## LaCu3O6 in Cccm
ML-PBEsol+U results
remark: without LO-TO splitting
maximum zone-center phonon frequency (no LO-TO splitting): 695 cm-1